Machine-learning estimates for known or invented materials (not simulated directly)

Be in the Cu matrix (T = 750 K) by ML-r2SCAN => intergranular segregation free energy -0.4 eV
amorphous (MgO)0.663(SrO)0.301(Sc2O3)0.036 by an ML model of a learned potential => ρ 3.6 g/cc
TaV2Sb (P42/mmc) by ML-r2SCAN+rVV10 (remark: without LO-TO splitting) => highest optical phonon frequency at Γ 296 cm⁻¹
Ta5V2Ge3O20 (P213) by ML-r2SCAN => K0 115 GPa
AgZnAlO3 (P1), aluminum on the silver site, under the most favorable growth conditions for the defect by ML-r2SCAN with HSE06 band edges (remark: further charges may be stable) => defect formation energy with EF halfway between the VBM and CBM 2.8 eV
K3(CO3)F (R-3c), (10-14) facet, from the bulk band edges by ML-HSE06 => ionisation energy 4.6 eV
amorphous Ta20Si19Sb16Se45 by ML-r2SCAN+rVV10 (remark: a learned potential made the glass) => Young's modulus 36 GPa
CuSnO3 (P21/c) by ML-HSE06 => predicted energy gap 3.1 eV
amorphous Te51Sb9S40 by ML-r2SCAN+D3 (remark: a learned potential made the glass) => predicted E_gap (excl. tail states) 1.0 eV
MgZnBeO3 (P6322), at 300 K by ML-r2SCAN => isotopically pure lattice thermal conductivity 17 W/m·K
Ba4Al6CrO16 (I-4) by ML-HSE06 => high-frequency dielectric constant ε∞ 2.7
Si (110)/W5Si3 interface by ML-r2SCAN with HSE06 band edges (remark: this method failed a lab check) => Schottky barrier height for electrons 0.5 eV
FeSi33Ni45Os (P3m1) by ML-r2SCAN => K0 205 GPa
amorphous S36Ge19Si8Te37 by ML-r2SCAN+D3 (remark: a learned potential made the glass) => formation energy per atom (ΔEf) -0.2 eV atom⁻¹
AuIn2 (111) contact to single-layer ZrSe3 by ML-r2SCAN+rVV10 => work of separation without relaxation 0.9 J m-2
GaSb0.125As0.875–Al0.6875Ga0.3125As0.9375P0.0625 heterointerface, (001) orientation, at the in-plane lattice constant of InP by ML-HSE06 with spin–orbit coupling (remark: this method failed a lab check) => ΔEc (Al0.6875Ga0.3125As0.9375P0.0625 relative to GaAs0.875Sb0.125) 0.5 eV
Mg2ZnO3 (C2/c), (1 0 0) facet by ML-r2SCAN => surface energy γ 0.9 J m-2
CaFeAl9 (P63/mmc) by ML-r2SCAN => unscreened plasma frequency 3.7 eV
CaPbAc2O6 (P21/c) by ML-HSE06 => predicted energy gap 3.8 eV
Ba2SrIn2N4O16 (C2/m) by ML-r2SCAN => εs 10
YPt3P (P4mm) by ML-HSE06 => predicted energy gap 0.0 eV
film of CoAl2O4 (100) (Fd-3m) on SrTiO3 (110) (Pm-3m), coincidence cell 3 by ML-r2SCAN+rVV10 (remark: this method failed a lab check) => W_sep 3.3 J m-2
ZnAg7Hg14B7S29 (P21/c) by ML-r2SCAN => hole effective mass 2.2 m_e
Sn4O7 (P42/m) by ML-HSE06 => predicted energy gap 1.3 eV
Y0.6Hf0.4O1.7/GaN insulator-semiconductor interface by ML-r2SCAN with hybrid band edges (remark: a learned potential made the glass; this method failed a lab check) => ΔEc (Y0.6Hf0.4O1.7 minus GaN) 1.6 eV
amorphous (ZnO)0.65(GeO2)0.19(WO3)0.16 by ML-r2SCAN (remark: a learned potential made the glass) => static dielectric constant ε0 12
Nb2Sn2O9/single-layer WSe2 insulator-semiconductor interface by ML-r2SCAN with hybrid band edges (remark: a learned potential made the glass; this method failed a lab check) => ΔEc (Nb2Sn2O9 minus WSe2) -0.7 eV
Ni4Zn (I4/m), (1 2 1) facet by ML-r2SCAN => surface energy γ 1.9 J m-2
SrZn4O5 (P3m1), (11-21) facet by ML-r2SCAN => surface energy γ 0.8 J m-2
La6ZrFe6Si6B6 (I4/mmm), (1 0 1) facet by ML-r2SCAN => WF 3.6 eV
Ho3ErV4O16 (P-4m2), at 300 K by ML-r2SCAN => isotopically pure lattice thermal conductivity 5 W/m·K
RbZr5W2N8 (P-6m2) by ML-r2SCAN => K0 213 GPa